Compound & Space group & Method & Remark & Result \\
\hline
GaP$_{0.75}$As$_{0.25}$/GaAs interface grown on AlAs$_{0.5625}$P$_{0.4375}$(001) & - & ML-HSE06 + spin-orbit coupling & this method failed a lab check & electron barrier from GaAs$_{0.25}$P$_{0.75}$ into GaAs -0.13 eV \\
CsNdSi2Ir3Rh3 & P1 & ML-r²SCAN & - & bulk elastic modulus 74 GPa \\
GeH$_{15}$S$_{14}$N$_2$O$_3$ & I2$_1$3, #199 & ML-r2SCAN+rVV10 & - & hole effective mass 13.9 mₑ \\
Zn$_2$Sn$_3$Sb$_2$PPt$_4$ & P-1, #2 & ML-r²SCAN & - & G-modulus 39.3 GPa \\